Predictions of a model fitted to DFT for known or invented materials (not first-principles results)

Calculations on F48Fr3Hf7LuV7 [#13] with ML-r²SCAN+U and HSE06 yield an ε_inf of 2.26.
Calculations on As13BaIn17Se7 [#160] with ML-r2SCAN meta-GGA yield a r2SCAN high-frequency relative permittivity of 10.2.